Values estimated by a neural network for possibly hypothetical materials (not simulated directly).

Q: What does ML-DFT-r2SCAN give for the (100) surface of WPt8 (I4/mmm)?
A: The electron work function is 5.22 eV.

Task: estimate the ML-DFT-r2SCAN result for the (0001) Mg$_{2}$Mo surface (P6$_{3}$/mmc).
Answer: electron work function 3.49 eV

Q: What does ML-DFT-r2SCAN give for the (100) Pd$_{2}$AsSe surface (P2$_{1}$/c)?
A: The electron work function is 5.13 eV.

Q: What does ML-DFT-r2SCAN give for the (130) Au$_{8}$Zn$_{3}$Al$_{2}$ surface (Cmmm)?
A: The electron work function is 4.69 eV.

Task: estimate the ML-DFT (LDA) result for the (10$\bar{1}$2) HgLu$_{2}$Hf$_{2}$N$_{3}$ surface (P6$_{3}$/mmc).
Answer: electron work function 3.54 eV

Task: estimate the ML-r²SCAN+rVV10 result for the (111) N$_{2}$Cu$_{2}$Sn surface (P4/mbm).
Answer: electron work function 4.75 eV

Q: What does ML-DFT-r2SCAN give for the (10-14) surface of Cu4Zn3In2 (R-3m)?
A: The electron work function is 4.32 eV.

Task: estimate the ML-DFT-r2SCAN result for the (110) CsC$_{5}$ surface (Cmmm).
Answer: electron work function 1.98 eV